About these data: all values are estimated by a machine-learned model of the named method and are neither calculated nor measured. Some random noise has been added.

If surrogate DFT (r2SCAN) is used for the TiN(001)-on-rhenium diboride-structured ReB2(11-20) interface carrying a sheet density of 9.8e14 magnesium atoms per cm² (remark: not checked against measurements), the resulting relaxed interfacial work of separation is 1.2 J m-2.
The surrogate r²SCAN+rVV10 number for the work of separation (relaxed, with the impurity staying on whichever surface gives the lower energy) of the Sn(100)/TaN(10-10) (tungsten carbide type) junction incorporating boron at 0.25 monolayer coverage (remark: this method has passed no lab check, and failed one on pairs that react) is 1.64 J m-2.
Modelling the selenium-on-Si substitution where Rh meets Si(111) (remark: an idealized interface) with surrogate DFT (r2SCAN), one finds that the bulk-to-interface segregation energy is about -1.33 eV.
For a system consisting of the Sc-F pair (Sc<sub>Ge</sub>–F<sub>i</sub>) in α-quartz germanium dioxide (P3<sub>1</sub>21, no. 152), the surrogate hybrid DFT (HSE06) pairing energy (> 0 is attractive) for neutral defects is about 0.51 eV.
When a Co interstitial defect next to a Zr interstitial defect in zinc-blende SiGe (ordered alloy) is treated with surrogate hybrid DFT (HSE06), the pairing energy (neutral pair from neutral constituents, positive means attraction) is about 1.44 eV.
Note that the surrogate hybrid DFT (HSE06) pair binding energy (neutral pair from neutral constituents, isolated defects minus complex) for a Si–Ba defect pair (Si_Ge–Ba_Ge) in Ge is 0.1 eV.
Surrogate r²SCAN+rVV10 | Pd(111) in contact with rutile-structured IrO2(110) across an interface containing 0.83 ML of fluorine (remark: this method has passed no lab check, and failed one on pairs that react) | film-substrate work of separation (including relaxation, with the impurity remaining on the surface where it is more stable) | about 1.84 J m-2
For Pd(111) deposited over 12.6 carbon atoms per square nanometre on wurtzite-structured ZnO(11-20) (remark: this method failed a lab check: a work of adhesion's change between two substrates), we find the surrogate r²SCAN+rVV10 relaxed separation energy per unit area to be about 0.7 J m-2.
Here the work of separation after relaxation for the Cu(001)/HfO2(110) (polar orthorhombic hafnia type) junction incorporating fluorine at an areal density of 8.2 nm^-2 (remark: this method failed a lab check: a work of adhesion's change between two substrates) is given by surrogate r²SCAN+rVV10 as 1.60 J m-2.
The surrogate DFT (r2SCAN) functional places the dopant segregation energy (best interface site relative to the semiconductor interior, negative if the interface is preferred) for substitutional beryllium at the plane of contact between ScGa3 and Si(110) (remark: an idealized interface) at -2.44 eV.
